Estimated by a model fitted to DFT

| Formula | Space group | System | Functional | Remark | Result |
|---|---|---|---|---|---|
| m-ZrO2 | - | F_i-As_Zr associate | ML-predicted HSE06 | shallow levels aren't counted | (−2/−4) charge transition level above the VBM 4.77 eV |
| monoclinic HfO2 | - | Cu_i-Al_Hf associate | surrogate HSE06 | shallow levels aren't counted | (+2/+1) charge transition level above the VBM 0.81 eV |
| 3C-SiC | - | K_i-Sc_Si associate | estimated HSE06 | shallow levels aren't counted | (+1/0) charge transition level above the VBM 0.11 eV |
| α-quartz GeO2 | P3121 | P_O-C_Ge associate | ML-HSE06 | shallow levels aren't counted | acceptor ionization energy (0/−1) 3.79 eV |